Estimated by a model fitted to DFT

compound  space group  system  method  remark  result
monoclinic ZrO2  #14  As_O–Mg_Zr pair  ML-estimated HSE06 hybrid DFT  shallow levels aren't counted  transition level above valence band (+5/+3) 1.3 eV
CaF2  Fm-3m  Ge on Ca's site next to La on Ca's site  surrogate HSE06 hybrid DFT  shallow levels aren't counted  transition level above valence band (+3/+1) 4.44 eV
theta-Al2O3  -  La_Al–Cu_i pair  ML-HSE06 hybrid DFT  shallow levels aren't counted  transition level above valence band (+2/+1) 2.19 eV
GaAs  -  Ag_Ga–Be_Ga pair  surrogate HSE06 hybrid DFT  shallow levels aren't counted  transition level above valence band (0/-1) 0.12 eV
zinc-blende GaP  F-43m  interstitial Mn next to interstitial O  ML-HSE06 hybrid DFT  shallow levels aren't counted  transition level above valence band (+2/+1) 0.38 eV
wurtzite AlN  P63mc  Li on Al's site next to a vacancy of Al  ML-estimated HSE06 hybrid DFT  shallow levels aren't counted  transition level above valence band (+1/0) 1.09 eV
2H-MoS2  -  Nb_Mo–Re_Mo pair  ML-HSE06 hybrid DFT  shallow levels aren't counted  transition level above valence band (0/-1) 1.42 eV
C-type Y2O3  -  C_i–H_i pair  estimated HSE06 hybrid DFT  shallow levels aren't counted  transition level above valence band (-1/-3) 4.53 eV